Estimated by a model fitted to DFT

We ran estimated hybrid DFT (HSE06) on the Nb-Be pair (Nb(Hf)–Be(i)) in monoclinic HfO2 in P21/c and found that its pair binding energy (Nb(Hf)^{+} + Be(i)^{2+} -> (Nb(Hf)–Be(i))^{3+}, positive if bound) is -0.3 eV.